Surrogate-model predictions for materials that may not exist (not calculations)

Compound, Symmetry, Method, Energy separation between the two highest valence bands [eV]
triclinic Sr2V2O7 (distrontium divanadate), P-1, ML-r2SCAN, 0.01
SrNa2Te2, Pnma, ML-r2SCAN+rVV10, 0.00